compound	space group	system	method	remark	result
O2Sr	Immm	(112) surface plane	ML-r2SCAN	-	surface energy 0.5 J/m²
LiO9P3Pb	P-1	-	ML-HSE06	-	electronic permittivity 2.8
CsV3O6(TeO3)2	P63	-	ML-r2SCAN	-	hole mass 5 m_e
CuGa2–N-terminated diamond(001) interface	-	-	ML-r2SCAN	-	interface energy 3.0 J/m²
amorphous Ge37Sb36S27	-	-	ML-r²SCAN with HSE06's shift	a learned potential made the glass; this method failed a lab check	estimated Tauc gap 0.3 eV
Sc6Co4As4Ru7	Pnma	-	ML-r2SCAN	-	plasma frequency 1.7 eV
Hf2InNi2Sb	I-42d	-	ML-r2SCAN	-	shear modulus 82 GPa
BaCa12H3N6F5	R-3m	-	ML-r2SCAN	-	formation energy -1.9 eV per atom
Al2As4MgSi	Pmc21	-	ML-r2SCAN	-	shear modulus 37 GPa
cubic CaS(100) on top of palmierite-type Ba3P2O8(01-12)	-	-	ML-r²SCAN+rVV10 with HSE06 band edges	-	valence offset (film less substrate) 2.4 eV
Ag5Ge5Hf3Sm	C2/m	neutral germanium-site vacancy, germanium-rich environment	ML-r2SCAN	-	formation energy 1.6 eV
RuAl(110) on ZnTiO3(10−14) (ilmenite structure)	-	-	ML-r²SCAN+rVV10	this method failed a lab check	work of separation 1.6 J/m²